Estimates from a network trained on simulations for possibly hypothetical materials (not first-principles results):

| Formula | Functional | Remark | Conduction-band offset (second layer minus the first layer) [eV] |
|---|---|---|---|
| Sr0.5Ca0.5SnO3/SrSnO3, (001) orientation, at the in-plane lattice constant of KTaO3 | an ML model of a dielectric-dependent hybrid with spin–orbit coupling | this method failed a lab check | -0.15 |